SrMgSn2O6 (Pmn21), neutral magnesium vacancy defect, Mg-rich; ML-r²SCAN; formation energy: 9.64 eV
Hf3Ti8Sn4Se7O40 (Cm), neutral selenium vacancy defect, Se-rich; ML-r²SCAN; formation energy: 1.56 eV
RaO2 (I4/mmm), neutral oxygen vacancy defect, O-rich; ML-r2SCAN+rVV10; formation energy: 0.85 eV
Ti22V2O49 (Pmm2), neutral oxygen vacancy defect, O-rich; ML-r2SCAN+U; formation energy: 0.86 eV